Estimates from a network trained on simulations for materials that may not exist

GaAs(100) covered by MoP; ML-r2SCAN with HSE06 band edges (remark: this method failed a lab check); n-type Schottky barrier 0.68 eV
ZnO(101̄0) covered by Hf₂Si; ML-r2SCAN with HSE06 band edges (remark: this method failed a lab check); n-type Schottky barrier -0.25 eV
3C-SiC(100) covered by ScRh; ML-r2SCAN with HSE06 band edges (remark: this method failed a lab check); n-type Schottky barrier 0.45 eV
BaGe6 on BAs(110); ML-r2SCAN with HSE06 band edges (remark: this method failed a lab check); n-type Schottky barrier 1.58 eV
VSn2 on InAlP2(001); ML-r2SCAN with HSE06 band edges (remark: this method failed a lab check); n-type Schottky barrier 1.21 eV
Si(111) covered by RhGa, with Ir segregation; ML-r2SCAN with HSE06 band edges (remark: this method failed a lab check); n-type Schottky barrier 0.68 eV
Ti2Ga3 on CdTe(001); ML-r2SCAN with HSE06 band edges (remark: this method failed a lab check); n-type Schottky barrier 0.43 eV
Si(100) covered by BePd, with In segregation; ML-r2SCAN with HSE06 band edges (remark: this method failed a lab check); n-type Schottky barrier 0.58 eV